Approximate values from a learned model for known or invented materials (not calculations)

Task: estimate the ML-HSE06 result for the (100) surface of orthorhombic ordered RbTe₀.₅S₀.₅ (Pnma) (from the bulk band edges).
Answer: ionization energy 3.71 eV

Task: estimate the ML-r2SCAN with HSE06 band edges result for a Ru dopant on a Rh site (RuRh) in monoclinic indium rhodium oxide (InRhO₃) (C2/m) (remark: further charges may be stable).
Answer: transition level above valence band (0/-1) 2.29 eV

Task: estimate the ML-r2SCAN result for ScLaPd2 (Amm2).
Answer: plasma frequency 4.10 eV

Task: estimate the ML-r2SCAN result for non-crystalline Ta₂O₅-GeO₂-Bi₂O₃ (33.3 mol% GeO₂ and 13.3 mol% Bi₂O₃, balance Ta₂O₅) (remark: a learned potential made the glass).
Answer: static dielectric constant 17.2

Task: estimate the ML-r2SCAN result for the (101) surface of tetragonal PtCo₂FeTi₂Sc₂ (P4̄).
Answer: surface energy 2.10 J/m2

Q: What does ML-r2SCAN give for monoclinic barium rhodium scandium arsenide (BaRh₂ScAs) (Cm)?
A: The bulk modulus is 79 GPa.

Task: estimate the ML-HSE06 result for orthorhombic gallium vanadium oxide (GaVO₃) (Cmcm).
Answer: estimated band gap 3.19 eV

Q: What does ML-r2SCAN with HSE06 band edges give for interstitial Si (Siᵢ) in monoclinic Au₂SiSe₃ (Cc) (remark: further charges may be stable)?
A: The transition level above valence band (0/-1) is 1.34 eV.